Estimates for ideal, clean interfaces

compound  functional  remark  result
film of CoB(210) on Hf₂Te(001)  ML-predicted r²SCAN+rVV10  -  separation work 2 J m⁻²
Fd-3m PrPt2(110) on P63/mmc AlTi4N3(0001)  ML-predicted r²SCAN+rVV10  -  separation work 4.2 J m⁻²
film of Ir₃Si(001) on ZrB₂(0001)  ML-predicted r²SCAN+rVV10  -  separation work 6.5 J m⁻²
film of NbRuSb(110) on Th₃P₄(110)  ML-predicted r²SCAN+rVV10  -  separation work 2.3 J m⁻²
film of HoMg(100) on Co₂FeSi(110)  ML-predicted r²SCAN+rVV10  -  separation work 3.1 J m⁻²
Im-3m W(110) on Imm2 Cu2SnTe3(121)  ML-predicted r²SCAN+rVV10  -  separation work 2.5 J m⁻²
film of Sc₂C(101̄0) on CaCl₂(100)  ML-predicted r²SCAN+rVV10  this method failed a lab check: work of separation  separation work 0.7 J m⁻²
film of RhF₃(011̄2) on rhombohedral LaAlO₃(0001)  ML-predicted r²SCAN+rVV10  -  separation work 2.1 J m⁻²
Pm-3m NdHg(110) on I4/mcm Mo2B(101)  ML-predicted r²SCAN+rVV10  -  separation work 3 J m⁻²
Ca(001)/CaSnO₃(001) interface  ML-predicted r²SCAN+rVV10  this method failed a lab check: a work of adhesion's change between two substrates  ideal work of separation (W_sep) 3.1 J m⁻²
film of HfMo₂(110) on Y₂C(101̄4)  ML-predicted r²SCAN+rVV10  -  separation work 2.9 J m⁻²
film of TaB(001) on BaHfN₂(001)  ML-predicted r²SCAN+rVV10  this method failed a lab check: work of separation  separation work 2 J m⁻²
film of CoPt(101) on Ag(111)  ML-predicted r²SCAN+rVV10  -  separation work 2.7 J m⁻²
Ia-3 Lu2O3(100) on I4/mmm Ca4Bi2O(001)  ML-predicted r²SCAN+rVV10  -  separation work 1.4 J m⁻²
P4/mmm CuAu(101) on I4/mmm ZrAl3(001)  ML-predicted r²SCAN+rVV10  -  separation work 3 J m⁻²
film of In(001) on PtIn₂(111)  ML-predicted r²SCAN+rVV10  -  separation work 1.3 J m⁻²
film of CdCl₂(0001) on NaI(100)  ML-predicted r²SCAN+rVV10  -  separation work 0.2 J m⁻²
film of Mg₂GeO₄(110) on MgV₂O₆(001)  ML-predicted r²SCAN+rVV10  -  separation work 1.1 J m⁻²
film of SnSe(100) (Pnma) on As₂S₃(010)  ML-predicted r²SCAN+rVV10  -  separation work 0.3 J m⁻²
film of YSe(100) on TbZn(100)  ML-predicted r²SCAN+rVV10  -  separation work 1.5 J m⁻²
P63/mmc Nb2AlC(0001) on Pm-3m ZrRh3(110)  ML-predicted r²SCAN+rVV10  -  separation work 5.4 J m⁻²
film of HoMg(110) on ZrSi₂(001)  ML-predicted r²SCAN+rVV10  -  separation work 2.6 J m⁻²
P4/mmm MnPd(110) on P-3m1 ZrTe2(0001)  ML-predicted r²SCAN+rVV10  -  separation work 1.1 J m⁻²
Os(0001) on ZrSi(111) (FeB structure)  ML-predicted r²SCAN+rVV10  this method has passed no lab check, and failed one on pairs that react  ideal work of separation (W_sep) 4.2 J m⁻²